Estimated by a model fitted to DFT

Compound & Symmetry & System & Method & Remark & Result \\
\hline
monoclinic ZrO2 & - & complex of P on the O site and interstitial Li & estimated HSE06 & shallow levels aren't counted & +8/+6 level, VBM-referenced 1.24 eV \\
HfZrO4 & Pc & rhenium substituting for zirconium paired with tungsten on the hafnium site, an ordered alloy & ML-predicted HSE06 & shallow levels aren't counted & transition level above valence band (-3/-4) 5.23 eV \\